Estimates from a network trained on simulations for real and hypothetical materials (not calculations)

When Al<sub>7</sub>Ga<sub>4</sub>Bi<sub>7</sub>Te<sub>7</sub>O<sub>47</sub> (10-12) (No. 163) is calculated with ML-r2SCAN+U, the specific surface energy is 1.15 J/m2.

When the (010) surface of HfTi3CoO2 (Cmcm) is calculated with ML-r2SCAN, the specific surface energy is 1.63 J/m2.

When the (01-15) surface of RbBaInB6O12 (R3) is calculated with ML-r2SCAN, the specific surface energy is 0.72 J/m2.

When Hf<sub>3</sub>O<sub>3</sub>Sb<sub>2</sub> (110) (No. 36) is calculated with ML-r2SCAN, the specific surface energy is 0.78 J/m2.